None of the values below was calculated or measured; each is a machine-learned estimate of what the named method would yield. Some random noise has been added.

Checked the ML-predicted HSE06 binding energy for a single Cr interstitial paired with interstitial Hf at nearest-neighbour distance in Sc2O3 (remark: all defects neutral) and got -0.1 eV.
The ML-predicted HSE06 functional places the pair binding energy (neutral charge states, negative if unbound) for a complex of W at an interstitial site and one Au atom in an interstitial position at nearest-neighbour separation in zinc-blende GaSb at 0.68 eV.
The ML-predicted HSE06 value of the defect-pair binding energy for a single La atom replacing Ga in the first coordination shell of Cr at an interstitial site in GaP (remark: all defects neutral) is 0.8 eV.
The ML-predicted HSE06 value of the pair binding strength (energy by which the neutral pair lies below its separate neutral constituents) for N substituting for O and In on the Sn sublattice side by side in SnO2 (P42/mnm) is 0.5 eV.
We consider the nearest-neighbour pair of the Pd_Ti substitutional defect and one P atom in place of a host O atom in anatase TiO2, for which the ML-predicted HSE06 binding energy (drop in energy from two distant neutral defects to one neutral pair) is about 2.4 eV.
The predicted defect-defect binding energy for C occupying one Al site next to a single Mn atom replacing Al in θ-Al2O3 (remark: all defects neutral), using ML-predicted HSE06, is 0.97 eV.
The binding energy (separated minus paired, all defects neutral) for a pair of adjacent defects in HfO2 (Pca21) comprising vanadium on the Hf sublattice and a single Pd interstitial, according to ML-predicted HSE06, is 2.12 eV.
Checked the ML-predicted HSE06 neutral complex binding energy for a vacant W site in bulk 2H-WSe2 after capturing an interstitial Cl atom and got 0.7 eV.
If you need the complex binding energy (sum of the two neutral formation energies minus that of the neutral pair) for a single La atom replacing Ga next to a single W interstitial in GaAs, ML-predicted HSE06 gives about 1.0 eV.
In this work, the pairing energy (isolated neutral defects minus neutral pair, positive if bound) for an added N atom on top of the layer and substitutional S on the Mo site on neighbouring sites in monolayer MoTe2 at the ML-predicted HSE06 level is 0.6 eV.
For the complex binding energy (sum of the two neutral formation energies minus that of the neutral pair) for the first-neighbour pair formed by Te substituting for C and the Ag interstitial in 3C-SiC, the ML-predicted HSE06 value is 0.5 eV.
For one P atom in place of a host O atom immediately neighbouring interstitial Nb in hafnon, HfSiO4, we find the ML-predicted HSE06 neutral-pair binding energy to be about 5.7 eV.
Turning to a single O atom replacing C immediately neighbouring the Se-on-C substitution in SiC (P63mc), the ML-predicted HSE06 neutral complex binding energy amounts to 1.3 eV.
The ML-predicted HSE06 number for the neutral complex binding energy of Be substituting for Cd and Hf at an interstitial site on neighbouring sites in CdTe is about 0.2 eV.
The ML-predicted HSE06 functional places the neutral binding energy (referenced to the two isolated neutral defects, positive if pairing is favoured) for the Cu interstitial and the Pt interstitial in adjacent positions in the TiO2 (P42/mnm) lattice at 0.1 eV.
[ML-predicted HSE06] The pair binding energy (neutral charge states, negative if unbound) for one Al atom in place of a host In atom with a single Ba atom replacing Zn as its nearest neighbour in InGaZnO4 is about 0.8 eV.
For the pair dissociation energy (energy needed to split the neutral pair into isolated neutral defects) for S at an interstitial site directly beside substitutional As on the O site in Y2O3 (Ia-3), the ML-predicted HSE06 value is 1.8 eV.
For Sr substituting for B and an extra F atom between lattice sites in adjacent positions in the zinc-blende BAs lattice, the ML-predicted HSE06 pair binding energy (neutral charge states, negative if unbound) is 2.2 eV.
